Rough figures, taken from calculations and perturbed at random

[approximate HSE06] orthorhombic Si2N2O, C on N's site next to O on N's site: binding energy (positive if they attract) (C_N(0) + O_N(+1) → C_N–O_N(+1)) = 0.08 eV
[approximate HSE06] HfZrO4 in Pc, nearest-neighbor pair of a Mg_Hf substitution and C replacing an O atom, an ordered alloy: binding energy (positive if they attract) (C_O(-2) + Mg_Hf(-2) → C_O–Mg_Hf(-4)) = -1.3 eV
[approximate HSE06] InP in F-43m, Hf migration by the interstitial mechanism, zinc-blende, charge +4: long-range migration barrier (in all three dimensions) = 2.75 eV
[approximate HSE06] β-Ga2O3, N on the O site paired with interstitial Ga: binding energy of the pair in charge state +2 = 2.52 eV
[approximate HSE06] α-quartz SiO2, nearest-neighbor pair of N on the O site and B at a Si site (remark: B_Si–N_O(+2) has rearranged away from the named sites; the host may rearrange around B_Si–N_O(+2)): depth of the +2/+1 level below the CBM = 7.54 eV
[approximate HSE06] BAs in F-43m, interstitial K diffusion, zinc-blende, charge +1: migration enthalpy (in all three dimensions) = 1.48 eV
[approximate HSE06] polar orthorhombic HfO2, Sc on the Hf site paired with a Ta atom occupying a Hf site: reaction energy gain for Sc_Hf(-1) + Ta_Hf(-1) → Sc_Hf–Ta_Hf(-2) = -0.22 eV
[approximate HSE06] crystalline InGaZnO4, with Ga and Zn ordered in rows, Fe on interstitial sites carrying total charge +2, unpaired electrons: 4: migration enthalpy (along [0 1 0]) = 1.05 eV